Estimates, from a fitted model

Columns: ML-estimated bandgap [eV]; ML-estimated bulk modulus [gigapascals]; ML-estimated enthalpy of formation ΔH_f [eV/atom]; ML-estimated Young's modulus [gigapascals]; ML-estimated Debye temperature [K]
In10O21Pb6 [C2/m] | 2.77, 110, -1.64, 94, 270
Sn2CdCaAs4 | 0.66, 52, -0.37, 47.4, 212
Cd5NiO6 | 2.14, 150, -1.30, 130, 341
Li2GeTeS0.6O5.4 | 4.33, 46, -1.80, 68, 359
Ru2Dy2O7 | 0.66, 200, -2.50, 222, 468
Cd0.405Sr0.3293Ba0.0067Zn0.259F2 | 7.08, 67, -3.07, 65, 303
TaRb2IO4 | 3.52, 35, -2.33, 40.7, 189
KSr0.9Ba0.1B5O9 | 4.24, 40, -2.78, 64, 424